{"compound": "orthorhombic Ca₂Si (100) with a rhombohedral NaInSe₂ (101̄4) overlayer", "method": "ML-r2SCAN+rVV10 with HSE06 band edges", "valence-band offset (film minus the substrate) [eV]": -1.87}
{"compound": "cubic BaS (100) with a hexagonal PbI₂ (0001) [4H polytype] overlayer", "method": "ML-r2SCAN+rVV10 with HSE06 band edges", "valence-band offset (film minus the substrate) [eV]": -1.40}
{"compound": "orthorhombic BaZnOS (010) with a tetragonal CaMoO₄ (101) overlayer", "method": "ML-r2SCAN+rVV10 with HSE06 band edges", "valence-band offset (film minus the substrate) [eV]": -1.79}
{"compound": "hexagonal ZnO (101̄0) with a hexagonal CdS (112̄0) overlayer", "method": "ML-r2SCAN+rVV10 with HSE06 band edges", "valence-band offset (film minus the substrate) [eV]": 0.52}
{"compound": "yellow TlI (111) with a cubic BeS (110) overlayer, lattice match 3", "method": "ML-r2SCAN+rVV10 with HSE06 band edges", "valence-band offset (film minus the substrate) [eV]": -0.99}
{"compound": "trigonal SrMg₂As₂ (0001) with an orthorhombic GeS (100) overlayer", "method": "ML-r2SCAN+rVV10 with HSE06 band edges", "valence-band offset (film minus the substrate) [eV]": -0.42}
{"compound": "cubic GaAs (111)A with a monoclinic Y₂GeO₅ (201̄) overlayer, lattice match 2", "method": "ML-r2SCAN+rVV10 with HSE06 band edges", "valence-band offset (film minus the substrate) [eV]": -3.75}
{"compound": "cubic BaTe (100) with a NaCl-type NaI (110) overlayer", "method": "ML-r2SCAN+rVV10 with HSE06 band edges", "valence-band offset (film minus the substrate) [eV]": -1.38}
{"compound": "P3121 Se(10-10) on P-4m2 Ga2AsP(100) [zincblende (110)]", "method": "ML-r2SCAN+rVV10 with HSE06 band edges", "valence-band offset (film minus the substrate) [eV]": -0.11}
{"compound": "cubic PbTe (111) with a monoclinic Nb₂O₅ (100) overlayer", "method": "ML-r2SCAN+rVV10 with HSE06 band edges", "valence-band offset (film minus the substrate) [eV]": -4.05}
{"compound": "SiO₂ (101) [P4₁2₁2] with a rhombohedral RbHoSe₂ (0001) overlayer", "method": "ML-r2SCAN+rVV10 with HSE06 band edges", "remark": "4f levels left out", "valence-band offset (film minus the substrate) [eV]": 5.07}
{"compound": "tetragonal BaTiO₃ (100) with a monoclinic Zn₃Mo₂O₉ (001) overlayer", "method": "ML-r2SCAN+rVV10 with HSE06 band edges", "valence-band offset (film minus the substrate) [eV]": -0.14}